Estimated by a model fitted to DFT

compound, theory, remark, ideal work of separation [J m⁻²]
SrTl(100) on NiAl(110), ML-r²SCAN+rVV10, -, 1.9
rhombohedral InSe(0001) on Rb2O(100), ML-r²SCAN+rVV10, -, 0.3
YCo5(0001) on Rb2Se(111), ML-r²SCAN+rVV10, this method failed a lab check: work of separation, 0.7
Ru(0001) on ScB2(11-20), ML-r²SCAN+rVV10, -, 4.6
RuSi(110) on K2Te(110), ML-r²SCAN+rVV10, -, 0.9
Ti2O3(01-12) on ZrSi2(010), ML-r²SCAN+rVV10, -, 3.2
Os(0001) on SrAg5(0001), ML-r²SCAN+rVV10, -, 3.1
Pm-3m TiIr3(110) on R-3m NaErS2(10-14), ML-r²SCAN+rVV10, this method failed a lab check: work of separation, 1.8